- bilayer MnCl2: ML-r2SCAN+rVV10 (remark: this method failed a lab check) work of separation 0.188 J/m²
- two-layer NbS2I2 slab: ML-r2SCAN+rVV10 (remark: this method failed a lab check) work of separation 0.225 J/m²
- two-layer TiVS4 slab: ML-r2SCAN+rVV10 (remark: this method failed a lab check) work of separation 0.345 J/m²
- two-layer CuBr2Cl slab: ML-r2SCAN+rVV10 (remark: this method failed a lab check) work of separation 0.240 J/m²
- two-layer LiTa2S4 slab: ML-r2SCAN+rVV10 (remark: this method failed a lab check) work of separation 0.395 J/m²
- two-layer HfCl3 slab: ML-r2SCAN+rVV10 (remark: this method failed a lab check) work of separation 0.199 J/m²
- two-layer V2PS2 slab: ML-r2SCAN+rVV10 (remark: this method failed a lab check) work of separation 0.385 J/m²
- two-layer ZrNiTe4 slab: ML-r2SCAN+rVV10 (remark: this method failed a lab check) work of separation 0.373 J/m²
- two-layer SrHCl slab: ML-r2SCAN+rVV10 (remark: this method failed a lab check) work of separation 0.374 J/m²
- two-layer OSb slab: ML-r2SCAN+rVV10 (remark: this method failed a lab check) work of separation 0.397 J/m²
- two-layer TaReTe4 slab: ML-r2SCAN+rVV10 (remark: this method failed a lab check) work of separation 0.347 J/m²
- CuSbP2Se6 homobilayer (parent space group 148): ML-r2SCAN+rVV10 (remark: this method failed a lab check) work of separation 0.277 J/m²
- bilayer AcI3: ML-r2SCAN+rVV10 (remark: this method failed a lab check) work of separation 0.207 J/m²
- two-layer Mn3Te4 slab: ML-r2SCAN+rVV10 (remark: this method failed a lab check) work of separation 0.505 J/m²
- bilayer LiAlP2S6: ML-r2SCAN+rVV10 (remark: this method failed a lab check) work of separation 0.230 J/m²
- bilayer ScNTe: ML-r2SCAN+rVV10 (remark: this method failed a lab check) work of separation 0.344 J/m²
- two-layer MgAl2Te4 slab: ML-r2SCAN+rVV10 (remark: this method failed a lab check) work of separation 0.226 J/m²
- two-layer BeAl2Se4 slab: ML-r2SCAN+rVV10 (remark: this method failed a lab check) work of separation 0.320 J/m²
- two-layer CrGeTe3 slab: ML-r2SCAN+rVV10 (remark: this method failed a lab check) work of separation 0.286 J/m²
- two-layer CrSI slab: ML-r2SCAN+rVV10 (remark: this method failed a lab check) work of separation 0.253 J/m²
- two-layer HfTeS slab: ML-r2SCAN+rVV10 (remark: this method failed a lab check) work of separation 0.278 J/m²
- two-layer GeP2S6 slab: ML-r2SCAN+rVV10 (remark: this method failed a lab check) work of separation 0.259 J/m²
- two-layer VRuS4 slab: ML-r2SCAN+rVV10 (remark: this method failed a lab check) work of separation 0.378 J/m²
- two-layer AlSe slab: ML-r2SCAN+rVV10 (remark: this method failed a lab check) work of separation 0.224 J/m²